ML-HSE gives the (100) surface of Cd5SeS4 (I-4m2) (from the bulk band edges) a VBM depth below vacuum of 6.51 eV.

ML-r²SCAN gives a (01-11) slab of rhombohedral Mg<sub>8</sub>PdRuO<sub>12</sub> (R-3c, No. 167) (from the bulk band edges) a VBM depth below vacuum of 4.24 eV.

ML-HSE predicts that a (010) slab of monoclinic BaZr<sub>2</sub>O<sub>5</sub> (C2/m, No. 12) (from the bulk band edges) has a VBM depth below vacuum of 5.99 eV.

ML-r²SCAN+U predicts that the (021) surface of LuCrO3 (Cmme) (from the bulk band edges) has a VBM depth below vacuum of 5.56 eV.

ML-HSE gives a (001) slab of orthorhombic RbLuF<sub>4</sub> (Pmma, No. 51) (from the bulk band edges) a VBM depth below vacuum of 7.55 eV.

ML-HSE gives the (010) surface of NiGe4N6 (Pnnm) (from the bulk band edges) a VBM depth below vacuum of 6.70 eV.

ML-HSE predicts that a (011) slab of orthorhombic SrAl<sub>2</sub>O<sub>4</sub> (Ama2, No. 40) (from the bulk band edges) has a VBM depth below vacuum of 7.49 eV.

ML-HSE gives a (100) slab of tetragonal Ga<sub>2</sub>SnTe (I-42d, No. 122) (from the bulk band edges) a VBM depth below vacuum of 4.64 eV.